1. (001) ReRb3O5 surface [P21], from the bulk band edges: ML-HSE06 ionisation energy 4.8 eV
2. (201) La2O2F2 surface [C2/m], from the bulk band edges: ML-r²SCAN ionisation energy 6.0 eV
3. (100) TaTiGdO6 surface [P21/c], from the bulk band edges: ML-HSE06 ionisation energy 8.2 eV
4. (01-12) Ga2BaSb2O7 surface [R32], from the bulk band edges: ML-HSE06 ionisation energy 6.6 eV
5. (110) Ra2SiWO6 surface [C2/m], from the bulk band edges: ML-r²SCAN+U ionisation energy 2.7 eV
6. Ac2(SeO4)3 [Pnma], (010) surface, from the bulk band edges: ML-r²SCAN ionisation energy 8.3 eV
7. (0001) SiAsPo3 surface [R-3], from the bulk band edges: ML-HSE06 ionisation energy 4.5 eV
8. Sr2Sc2Se5 [C2/c], (100) surface, from the bulk band edges: ML-r²SCAN+rVV10 ionisation energy 4.7 eV
9. (100) InYSn2Te5 surface [Cmc21], from the bulk band edges: ML-r²SCAN+rVV10 ionisation energy 4.9 eV
10. (10-10) FeInZn2O5 surface [P63/mmc], from the bulk band edges: ML-HSE06 ionisation energy 6.7 eV
11. Ca2NdN2Cl [P-3m1], (0001) surface, from the bulk band edges: ML-HSE06 (remark: 4f levels left out) ionisation energy 5.5 eV
12. (110) ScSrBS4 surface [P21/m], from the bulk band edges: ML-r²SCAN ionisation energy 5.9 eV